| formula | space group | case | method | remark | result |
|---|---|---|---|---|---|
| Pb (001) on a Ta-terminated tungsten carbide-type TaN (0001) substrate | - | - | ML-r2SCAN+rVV10 | this method failed a lab check | work of separation 2.7 J/m2 |
| C12H10N6 | P-1 | Tb on H's site | ML-HSE06 | further charges may be stable; 4f levels left out | (0/1+) charge transition level above the VBM 2.1 eV |
| amorphous Zr33Zn31Hf29B7 oxide | - | - | ML-r2SCAN | a learned potential made the glass | static relative permittivity 19 |
| CsLiWO4 | Cc | W vacancy | ML-HSE06 | further charges may be stable | (0/1+) charge transition level above the VBM 2.6 eV |
| tetragonal silver aluminum disulfide | I-42d, #122 | N_S center | ML-HSE06 | further charges may be stable | (1−/0) charge transition level above the VBM 0.7 eV |
| Ca2MgAl3Si3P | Pc | - | ML-r2SCAN+rVV10 | - | ħω_p 1.0 eV |
| GeO(SO4) | P-1 | - | ML-HSE06 | - | ΔHf -1.4 eV per atom |
| ScRe2 contact to Si (100), with interfacial Mg | - | - | ML-r2SCAN with HSE06 band edges | this method failed a lab check | electron barrier height 0.3 eV |
| 72.3SiO2-20.5Al2O3-7.2ZrO2 glass (mol%) | - | - | ML-r2SCAN+rVV10 | a learned potential made the glass | formation energy -3.1 eV per atom |
| monoclinic CeIrSn | Cm, #8 | - | ML-r2SCAN | - | ħω_p 1.4 eV |
| MgNiSiO4 | Pnma | - | ML-r2SCAN+U and HSE06 | - | total (electronic + ionic) dielectric constant 7 |
| cubic Ca3PrTi4O12(210) surface | Im-3, #204 | - | ML-r2SCAN | - | surface energy 1.4 J/m2 |
| ZnTa2N4 | P32 | - | ML-r2SCAN | - | optical permittivity ε_opt 7.3 |
| CoAl(110) on KCl(001) (rock salt structure) | - | - | ML-r2SCAN+rVV10 with HSE06 band edges | - | electron barrier height 3.1 eV |
| Ca5Ta4O15 | P-3m1 | - | ML-r2SCAN | - | average linear thermal expansion coefficient at 300 K 11 ppm/K |
| ScGa2 contact to CdZnTe2 (001) | - | - | ML-r2SCAN with HSE06 band edges | this method failed a lab check | electron barrier height 0.6 eV |
| 32.4Ta2O5-36.6SiO2-22.5TiO2-8.5Al2O3 glass (mol%) | - | - | ML-r2SCAN | a learned potential made the glass | predicted bandgap with tail states 3.4 eV |
| trigonal CuAgAu2Se2N2 | P312, #149 | V_Au (q = 0) center, gold-rich environment | ML-r2SCAN | - | energy of formation 0.7 eV |
| Hf | P63/mmc | dilute Bi solute | ML-r2SCAN | - | enthalpy of solution from the pure element -0.2 eV |
| Ca4MgGe2N6 | Fddd | Te on N's site | ML-r2SCAN with HSE06 band edges | further charges may be stable | (1−/0) charge transition level above the VBM 2.5 eV |
| P-4m2 Si3Ge(110) [diamond structure (100)] on Pm-3m BaSnO3(110), fit 2 | - | - | ML-r2SCAN+rVV10 | this method failed a lab check | work of separation 2.2 J/m2 |
| Ca2ZnWO6 | P21/c | Zn migration by the interstitial mechanism, charge: 2, path: the easiest | ML-HSE06 on a learned potential's paths | - | activation energy for migration 0.7 eV |
| tetragonal Ba8Pd23CrO32(101) surface | I-4m2, #119 | - | ML-r2SCAN | - | surface energy 1.3 J/m2 |
| Pb (100)/SnS2 monolayer | - | - | ML-r2SCAN+rVV10 with HSE06 band edges | this method failed a lab check | electron barrier height 0.2 eV |